Task: estimate the ML-r2SCAN+rVV10 with HSE06 band edges result for fcc Pd (100) on top of scheelite CaWO₄ (001) (remark: this method failed a lab check).
Answer: n-SBH 1.54 eV

Q: What does ML-DD-RSH-CAM give for an aluminum-on-beryllium substitution in HgBeS₂ (Pna2₁, No. 33) (remark: further charges may be stable)?
A: The (+/0) level relative to the valence band maximum is 2.98 eV.

Q: What does an ML model of the study of a defect (r2SCAN, against HSE06's band edges) give for interstitial H in BeCN2 (Pna21) (remark: further charges may be stable)?
A: The ΔEf of the defect at midgap under optimal growth conditions for its formation is 3.32 eV.

Task: estimate the ML-r2SCAN with HSE06 band edges result for ZnO (101̄0) covered by ScB₁₂ (remark: this method failed a lab check).
Answer: n-SBH -0.28 eV

Q: What does ML-r2SCANh give for YCuS₂ (I4̄2d, No. 122)?
A: The enthalpy of formation is -1.51 eV atom⁻¹.

Task: estimate the ML-DFT (r2SCAN) result for Ca₂₀CoNi₃S₁₆ (P4̄m2, No. 115).
Answer: plasma energy 0.78 eV

Task: estimate the ML-DFT (r2SCAN) result for RhAl₄₇Si₂₃B (I4̄2m, No. 121).
Answer: bulk modulus K 88 GPa

Task: estimate the ML model of the study of adsorption in HSE06+D4 (starting from r2SCAN's structures) result for the (111) face of antifluorite Ca₂Si.
Answer: adsorption energy of sulfur from HSE06 with the D4 dispersion correction -1.99 eV

Q: What does ML-r2SCAN+rVV10 give for NiAl(110) on LaB6(111) (calcium hexaboride structure) (remark: this method failed a lab check)?
A: The interface separation energy is 1.83 J/m².

Q: What does ML-DFT (r2SCAN) give for Li₂BaS₂ (P3̄m1, No. 164)?
A: The me* is 0.61 m_e.

Task: estimate the ML-r2SCAN+rVV10 with HSE06 band edges result for cubic InAs (110) grown on hexagonal MoS₂ (0001).
Answer: VBM of InAs relative to MoS₂ 0.49 eV

Q: What does ML-r2SCAN+rVV10 give for KBaYHfS₅ (P1̄, No. 2) (remark: without LO-TO splitting)?
A: The highest optical phonon frequency at Γ is 351 1/cm.

Q: What does ML-hybrid DFT (HSE06) give for the (0001) surface of Na14Pd2O9 (P-3) (from the bulk band edges)?
A: The IP is 3.15 eV.

Q: What does ML-r2SCAN+rVV10 with HSE06 band edges give for TiSi₂ (010) [Cmcm] on top of cubic CaO (100) (remark: this method failed a lab check)?
A: The n-SBH is 1.32 eV.

Q: What does ML-r2SCAN with HSE06 band edges give for a tellurium-on-phosphorus substitution in CsRb₂BP₂ (C2/c, No. 15) (remark: further charges may be stable)?
A: The (+/0) level relative to the valence band maximum is 1.67 eV.

Task: estimate the ML-r2SCAN with HSE06 band edges result for GaN (0001) covered by VZn₃ (remark: this method failed a lab check).
Answer: n-SBH 0.88 eV